Surrogate-model predictions

surrogate HSE06 predicts that Zn occupying one C site next to Ti on the C sublattice in zinc-blende SiC (remark: shallow levels aren't counted) has a +3/+2 thermodynamic level (from VBM) of 0 eV. surrogate HSE06 gives substitutional I on the O site paired with the Sn_Si substitutional defect at nearest-neighbour distance in α-quartz SiO2 (remark: shallow levels aren't counted) a transition level above valence band (0/-1) of 6.61 eV. ML-HSE06 predicts that the P_Zr-Cl_i pair in monoclinic ZrO2 (remark: shallow levels aren't counted) has a thermodynamic charge transition level (0/-2) from the valence band of 4.33 eV. ML-estimated HSE06 gives the Mg_Ge-Te_O pair in α-quartz GeO2 (space group P3121) (remark: shallow levels aren't counted) a 0/-1 level, VBM-referenced of 3.99 eV.